CaCdZn2Te4 (I-42m, tetragonal) by ML-HSE06 with spin-orbit coupling -> predicted band gap 1.97 eV
amorphous Ti54La46 by ML-DFT (r2SCAN) (remark: a learned potential made the glass) -> density 5.69 g/cm³
LaGdCuTiO6 (P2_1, monoclinic), (10-1) surface plane, from the bulk band edges by ML-r²SCAN+U -> ionization energy 5.67 eV
Ca3Cu2O5 (Immm, orthorhombic), at T = 300 K by ML-DFT (r2SCAN) -> isotopically pure lattice thermal conductivity 7.7 W/(m K)
NiMoO4 (I4_1md, tetragonal) by ML-r²SCAN+U -> formation energy -1.67 eV/atom
Al, Sc as a dilute alloying solute by ML-DFT (r2SCAN) -> heat of solution from its element -1.22 eV
BaCr deposited on amorphous ZrO2, with 4.5 interfacial O atoms per nm² by ML-DFT (r2SCAN) (remark: a learned potential made the glass; this method failed a lab check) -> effective work function 3.48 eV
Li2Te (P-3m1, trigonal), (11-20) surface plane by ML-DFT (r2SCAN) -> ionization energy 5.16 eV
amorphous 65.3Y2O3·29.8HfO2·5MgO by ML-r²SCAN with HSE06's shift (remark: a learned potential made the glass; this method failed a lab check) -> predicted Tauc gap 5.35 eV
YMgPdPt (F-43m, cubic), (311) surface plane by ML-DFT (r2SCAN) -> work function 3.41 eV
In0.375Ga0.625As0.4375Sb0.5625/In0.5Al0.5As on InP(001) by ML-HSE06 + SOC (remark: this method failed a lab check) -> hole barrier from the first layer into the second 0.89 eV
Mo3Al4B2 (Cmmm, orthorhombic) by ML-DFT (r2SCAN) -> bulk modulus 192 GPa